Machine-learning estimates, not calculations

{"compound": "theta-Al2O3", "space_group": "C2/m", "system": "Mg on the Al sublattice in the first coordination shell of B substituting for Al", "method": "estimated HSE06", "pair binding energy (B_Al(+1) + Mg_Al(0) → B_Al–Mg_Al(+1)) [eV]": 0.55}
{"compound": "diamond cubic Si", "system": "complex of Al on the Si site and a Mn_i interstitial", "method": "surrogate HSE06", "binding energy (positive if they attract) (Fermi level at the valence band's top) [eV]": 1.2}
{"compound": "wurtzite GaN", "system": "nearest-neighbor pair of a W atom occupying a Ga site and C replacing a Ga atom", "method": "ML-HSE06", "complex binding energy with E_F at the conduction band's bottom [eV]": 1.04}
{"compound": "alpha-quartz SiO2", "system": "O_i interstitial beside yttrium replacing a silicon atom", "method": "ML-HSE06", "binding energy (positive if they attract) (Y_Si(-1) + O_i(-2) → Y_Si–O_i(-3)) [eV]": -0.79}
{"compound": "4H-SiC", "system": "one Mg atom in place of a host Si atom paired with one B atom in place of a host Si atom at nearest-neighbour distance", "method": "estimated HSE06", "reaction energy gain for B_Si(-1) + Mg_Si(+1) → B_Si–Mg_Si(0) [eV]": 0.87}
{"compound": "polar orthorhombic HfO2", "system": "Cd_Hf-Lu_Hf complex", "method": "ML-predicted HSE06", "association energy for Cd_Hf(+1) + Lu_Hf(0) → Cd_Hf–Lu_Hf(+1) [eV]": 0.76}